Estimated by a model fitted to DFT

ML-r2SCAN+rVV10 gives tetragonal ZrO2(101) on IrF3(10-14) an interface separation energy of 2.53 J/m2.